## In$_{0.5}$Ga$_{0.5}$P/In$_{0.5625}$Al$_{0.4375}$P heterojunction, strained to AlAs$_{0.8125}$P$_{0.1875}$ (001)
ML-HSE06 with spin–orbit coupling results
remark: this method failed a lab check
conduction band offset ΔE$_{c}$ (positive if lower in In$_{0.5}$Ga$_{0.5}$P): 0.02 eV

## monolayer GeS on a VN(100) electrode
ML-r²SCAN+rVV10 results
work per unit area to rigidly separate the interface: 0.80 J/m^2

## Im-3m Mo(111) on R-3m Sr2NBr(0001)
ML-r²SCAN+rVV10 results
remark: this method failed a lab check
work of interfacial separation: 0.72 J/m^2

## CrHfMnW (F$\bar{4}$3m)
ML-r2SCAN results
predicted E$_{g}$: 0.00 eV

## Ga$_{5}$YZn$_{7}$ (Imm2)
ML-r2SCAN results
plasma frequency ω$_{p}$: 5.68 eV

## melt-quenched amorphous Se$_{82}$S$_{18}$
ML-r2SCAN results
remark: a learned potential made the glass
ε(0): 7.33

## InAlSb2 (R3m), In on Al's site, in the growth that favours it most
ML-r²SCAN with HSE06 band edges results
remark: further charges may be stable
ΔH$_{f}$ (E$_{F}$ = E$_{VBM}$ + E$_{g}$/2): -0.07 eV

## In$_{0.1875}$Ga$_{0.8125}$As$_{0.4375}$Sb$_{0.5625}$/Al$_{0.375}$Ga$_{0.625}$Sb heterojunction, strained to GaSb (110)
ML-HSE06 with spin–orbit coupling results
remark: this method failed a lab check
conduction band offset ΔE$_{c}$ (positive if lower in In$_{0.1875}$Ga$_{0.8125}$As$_{0.4375}$Sb$_{0.5625}$): 0.89 eV

## bilayer VAgP2Se6
ML-r²SCAN+rVV10 results
remark: this method failed a lab check
interlayer separation energy: 0.263 J/m^2

## wakefieldite (yttrium orthovanadate), Na$_{i}$
an ML model of the study of a defect (r²SCAN, against HSE06's band edges) results
remark: further charges may be stable
defect formation energy E$_{f}$ (E$_{F}$ at midgap, most favorable chemical potentials): -0.06 eV

## Tl in Al at 550 K
ML-r2SCAN results
GB segregation free energy: -0.76 eV

## CoPt(101) (P4/mmm)/PrOI(001) (P4/nmm) interface
ML-r²SCAN+rVV10 with HSE06 band edges results
remark: this method failed a lab check; 4f levels left out
n-SBH: 1.45 eV

## amorphous Zr0.9La0.1O1.19N0.51 on GaN
ML-r²SCAN with hybrid band edges results
remark: a learned potential made the glass; this method failed a lab check
conduction band discontinuity (Zr$_{0.9}$La$_{0.1}$O$_{1.19}$N$_{0.51}$ relative to GaN): 0.75 eV

## Th2ZnIr (P21/m)
ML-r2SCAN results
ħω_p (r²SCAN): 3.80 eV

## (023) Hf$_{4}$S$_{2}$Si surface (Cmcm)
ML-r2SCAN results
workfunction: 3.64 eV

## SrPb(OH)$_{4}$·H$_{2}$O (P$\bar{1}$)
ML-r2SCAN results
low-frequency dielectric constant: 9.2